Neural-network predictions for real and hypothetical materials:

- Y2ZnS4 (Pnma): ML-DFT (PBEsol) predicted band gap Eg 2.28 eV
- orthorhombic ReCsO4 (Pnma, #62): ML-PBE0 optical permittivity ε_opt 2.34
- orthorhombic InLaO3 (Pnma, #62), (110) slab: ML-r2SCAN meta-GGA surface energy 1.33 J/m2
- glassy 39.8TiO2·36.5MgO·10.5Ta2O5·13.3SiO2: ML-r2SCAN meta-GGA (remark: a learned potential made the glass) per-atom formation energy -2.94 eV atom⁻¹
- YSi2(10-10) [P6/mmm]/ZrSiSe(001) [P4/nmm] interface: ML-r2SCAN+rVV10 (remark: this method failed a lab check) work of separation W_sep 0.46 J/m2
- Ac3ScFe2O12 (C2/c): ML-r2SCAN+U electron effective mass m* 5.4 m_0
- monoclinic CuBaP2O7 (P21/c, #14), at 300 K: ML-r2SCAN meta-GGA κ_lat without phonon-isotope scattering 2.00 W m⁻¹ K⁻¹
- hexagonal WZr7B16 (P6/mmm, #191), (0001) slab: ML-r2SCAN meta-GGA electron work function 4.40 eV
- SiSe2(110) [Ibam]/CuScS2(11-20) [P3m1]: ML-r2SCAN+rVV10 with HSE06 band edges valence band step from CuScS2 to SiSe2 -1.44 eV
- Ta4Mo3Si (Im-3m): ML-r2SCAN meta-GGA rigidity modulus 95 GPa
- VN/AlGaN2(000-1) Schottky contact: ML-r2SCAN with HSE06 band edges (remark: this method failed a lab check) Schottky barrier Φn 2.19 eV
- NiZn on AlGaN2(0001): ML-r2SCAN meta-GGA interface energy E_int 1.47 J/m2